Estimated by a model fitted to DFT

compound & method & ideal work of separation (W$_{sep}$) [J/m²] \\
\hline
Co (0001) (P6$_3$/mmc) grown on Cr$_3$Si (100) (Pm-3n) & ML-estimated r²SCAN+rVV10 & 4.78 \\